Machine-learning estimates, not calculations

{"formula": "LaPb3 (110) (Pm-3m)/CdSnAs2 (110) (I-42d) junction", "xc": "surrogate r²SCAN+rVV10", "remark": "this method failed a lab check: work of separation", "work of separation W_sep [J m-2]": 1.1}
{"formula": "I4/mcm Mo2B(101) on C2/m TaSb2(10-1)", "xc": "surrogate r²SCAN+rVV10", "work of separation W_sep [J m-2]": 2.7}
{"formula": "CoSn (10-10) (P6/mmm)/Er (0001) (P6_3/mmc) junction", "xc": "surrogate r²SCAN+rVV10", "work of separation W_sep [J m-2]": 3.4}
{"formula": "I4/mmm K2UO4(001) on Fm-3m RbCl(100)", "xc": "surrogate r²SCAN+rVV10", "work of separation W_sep [J m-2]": 0.2}
{"formula": "LuIr2 (100) (Fd-3m)/LiRhO2 (0001) (R-3m) junction", "xc": "surrogate r²SCAN+rVV10", "remark": "this method failed a lab check: work of separation", "work of separation W_sep [J m-2]": 2.2}
{"formula": "Al (110) (Fm-3m)/K2SnCl6 (100) (Fm-3m) junction", "xc": "surrogate r²SCAN+rVV10", "remark": "this method failed a lab check: work of separation", "work of separation W_sep [J m-2]": 0.3}
{"formula": "NbN (10-10) (P-6m2)/TiTc (111) (Pm-3m) junction", "xc": "surrogate r²SCAN+rVV10", "work of separation W_sep [J m-2]": 3.3}
{"formula": "VB (010) (Cmcm)/PrOI (001) (P4/nmm) junction", "xc": "surrogate r²SCAN+rVV10", "remark": "this method failed a lab check: work of separation", "work of separation W_sep [J m-2]": 0.7}
{"formula": "Ga (010) on top of Pd2Si (10−11)", "xc": "surrogate r²SCAN+rVV10", "remark": "this method has passed no lab check, and failed one on pairs that react", "work of separation W_sep [J m-2]": 2.4}
{"formula": "Cmcm ZrGe2(010) on R3c BiFeO3(11-20)", "xc": "surrogate r²SCAN+rVV10", "remark": "this method failed a lab check: work of separation", "work of separation W_sep [J m-2]": 2.7}
{"formula": "ZrB2 (0001) (P6/mmm)/CaZnF4 (101) (I4_1/a) junction", "xc": "surrogate r²SCAN+rVV10", "remark": "this method failed a lab check: work of separation", "work of separation W_sep [J m-2]": 2.6}
{"formula": "BaTe (100) (Fm-3m)/MoSe2 (0001) (P6_3/mmc) junction", "xc": "surrogate r²SCAN+rVV10", "work of separation W_sep [J m-2]": 0.3}
{"formula": "I4/mmm SrGa4(112) on F-43m YNiBi(100)", "xc": "surrogate r²SCAN+rVV10", "remark": "this method failed a lab check: work of separation", "work of separation W_sep [J m-2]": 1.8}
{"formula": "P63/mmc Sc2O2S(0001) on Pnma GdGaO3(110)", "xc": "surrogate r²SCAN+rVV10", "work of separation W_sep [J m-2]": 1.2}
{"formula": "TiRe (111) (Pm-3m)/Zr2Ni (110) (I4/mcm) junction", "xc": "surrogate r²SCAN+rVV10", "work of separation W_sep [J m-2]": 4.7}
{"formula": "P63/mmc Zr(0001) on Fm-3m Cu(110)", "xc": "surrogate r²SCAN+rVV10", "work of separation W_sep [J m-2]": 3.6}